Estimated by a model fitted to DFT

Compound; Space group; Case; Functional; Result
wurtzite GaN; P6_3mc; complex formed by a vanadium interstitial defect and a Ti substitutional on Ga; ML-DFT-HSE06; pairing energy (n-type limit, EF = Ec, positive if bound) 1 eV
α-Al2O3; -; Na on the Al sublattice next to Ge substituting for Al; ML-predicted HSE06; complex binding energy, Ge_Al(+1) + Na_Al(+1) → Ge_Al–Na_Al(+2) 0.14 eV
Si-I; -; La on Si's site next to interstitial H; ML-HSE06; energy gain upon La_Si(-1) + H_i(+1) → La_Si–H_i(0) 1.49 eV
zinc-blende GaAs; -; substitutional Si on the Ga site as a nearest neighbour of Ta occupying one Ga site; ML-predicted HSE06; complex binding energy with E_F at the conduction band's bottom 0.09 eV